Estimates for ideal, clean interfaces

{"compound": "P4/mmm MnGa(001) on P3121 IrGe4(10-11)", "method": "estimated r²SCAN+rVV10", "work of separation [J/m2]": 2.91}
{"compound": "R-3m RbNdS2(0001) on R-3m Ca2PI(0001)", "method": "estimated r²SCAN+rVV10", "work of separation [J/m2]": 0.25}
{"compound": "cubic TmIn3(100)/hexagonal AuSn(0001)", "method": "estimated r²SCAN+rVV10", "work of separation [J/m2]": 2.26}
{"compound": "tetragonal BaCu2O2(001)/tetragonal Ba2OTe(001)", "method": "estimated r²SCAN+rVV10", "work of separation [J/m2]": 0.78}
{"compound": "Pm-3m TmAu(100) on Fm-3m Co2MnSi(111)", "method": "estimated r²SCAN+rVV10", "work of separation [J/m2]": 3.94}
{"compound": "Ta(110)/ZrSi(111) interface", "method": "estimated r²SCAN+rVV10", "remark": "this method has passed no lab check, and failed one on pairs that react", "work of separation [J/m2]": 4.03}
{"compound": "cubic NiSi2(111)/GaSe(0001) [P63/mmc]", "method": "estimated r²SCAN+rVV10", "remark": "this method failed a lab check: work of separation", "work of separation [J/m2]": 0.33}
{"compound": "P-3m1 Ni2In3(01-11) on Fm-3m Ag(111)", "method": "estimated r²SCAN+rVV10", "work of separation [J/m2]": 1.79}
{"compound": "cubic Ag(100)/tetragonal Ga2AsP(001) [zincblende (100)]", "method": "estimated r²SCAN+rVV10", "remark": "this method failed a lab check: work of separation", "work of separation [J/m2]": 1.28}
{"compound": "V(110)/VB(101) interface", "method": "estimated r²SCAN+rVV10", "remark": "this method has passed no lab check, and failed one on pairs that react", "work of separation [J/m2]": 5.33}
{"compound": "Al(111)/NiSi2(111) interface", "method": "estimated r²SCAN+rVV10", "remark": "this method has passed no lab check, and failed one on pairs that react", "work of separation [J/m2]": 1.88}
{"compound": "monoclinic Ag2SiS3(001)/cubic BaSe(100)", "method": "estimated r²SCAN+rVV10", "work of separation [J/m2]": 0.74}